A machine-learned model estimated all of the following values to approximate the stated functional; they are not calculations or measurements. Some random noise has been added.

The entry for an interface between CoSi and SiGe (001) containing Se on a host lattice site (remark: an idealized interface) records the ML-estimated r2SCAN dopant segregation energy (positive if the dopant prefers the semiconductor interior to every interface site) as -2.0 eV.
Estimated pairing energy (neutral defects, energy released on pairing) for Na on Ge's site next to interstitial Ta in zinc-blende SiGe (F-43m, an ordered alloy) (ML-estimated HSE06): about 2.65 eV.
ML-estimated HSE06 binding energy (positive if they attract) (between neutral defects) for a defect pair of Cl replacing F and a C interstitial in fluorite calcium fluoride: 0.31 eV.
With the ML-estimated r2SCAN functional, the relaxed separation work (lower of the values for leaving the impurity on the film or on the substrate) for Zn (0001) on LaScO₃ (100) with a sheet density of 6.6e14 S atoms per cm² where the two meet (remark: not checked against measurements) works out to about 0.85 J m-2.
What does ML-estimated HSE06 give for the association energy (positive means attraction) for neutral pair from neutral constituents of Ni on Ge's site next to interstitial Pt in zinc-blende SiGe (F-43m, an ordered alloy)? about 1.6 eV.
